Neural-network predictions for known or invented materials (not first-principles results):

crystal, symmetry, case, theory, remark, result
TaMo₂C₂, R3̄m, (101̄4) slab, ML-RPBE, -, DFT (RPBE) adsorption energy for O* -1.12 eV
WOF₃, P2₁2₁2₁, -, ML-r2SCAN+U and HSE06, -, static dielectric constant κ 9.1
Hf2Ti3Sb2, C2/m, -, ML-DFT-r2SCAN, -, electron-phonon resistivity at 300 K 119 μΩ-cm
amorphous Hf92Fe8 oxide, -, -, ML-DFT-r2SCAN, a learned potential made the glass, low-frequency dielectric constant 19.2